ML estimates:

When MoO2Cl2 (space group Cmc21, #36) is calculated with ML-r2SCAN shifted to the HSE06 gap, the Abbe number is 10.8.
When a Ru interstitial in Cd4Se3S (space group Pmn21, #31) is calculated with ML-r2SCAN, against HSE06's band edges, the defect's deepest level, from the nearer band edge is 0.56 eV.
We ran ML-r2SCAN+U on Ni2SiAs4O14 (space group R3, #146) and found that its vibrational free energy (1000 K) is -165 meV/atom.
We ran ML-r2SCAN+rVV10 shifted to the HSE06 gap on NbSe2Br2 (space group P-1, #2) and found that its onset of direct absorption at 10 per μm is 2.85 eV.